formula  symmetry  system  method  remark  result
radium manganese fluoride (RaMn2F6)  #162  -  ML-HSE  -  predicted electronic band gap 4.30 eV
a-TiSe4  -  -  ML-r²SCAN+rVV10  a learned potential made the glass  density 4.28 g cm⁻³
fcc Al(100) on cubic SiC2N4(100)  -  -  ML-r²SCAN+rVV10  this method failed a lab check  work of separation W_sep 1.04 J/m^2
trigonal PtSe2(0001) on cubic SrS(100)  -  -  ML-r²SCAN+rVV10  this method failed a lab check  work of separation W_sep 0.38 J/m^2
TeP2SO  #8  -  ML-r²SCAN+rVV10  -  Tr(κL)/3 of the isotopically pure material at 300 K (BTE, r2SCAN functional) 3.7 W/(m·K)
Al2O3 covered by MgCu  -  -  ML-r²SCAN  a learned potential made the glass  unrelaxed interfacial separation energy per unit area 1.66 J/m^2
Sr4La16Ni20Ga37As3  #8  -  ML-r²SCAN  -  E_form -0.68 eV atom⁻¹
intermetallic Sr2In2Cu15  #166  neutral vacancy on the Sr sublattice, μ_Sr at the Sr-rich limit  ML-r²SCAN  -  ΔEf 2.39 eV
MoP on 3C-SiC(001)  -  -  ML-r²SCAN with HSE06 band edges  this method failed a lab check  n-type barrier height 0.46 eV
Ag (metallic silver)  -  dilute-limit Mn incorporation  ML-r²SCAN  -  enthalpy of solution from the pure element 0.21 eV
Ti4NSe5  #12  -  ML-r²SCAN  -  modulus of elasticity in shear 45.0 GPa
intermetallic MgMo  #221  (001) surface plane  ML-RPBE  -  H adsorption energy (RPBE) -0.29 eV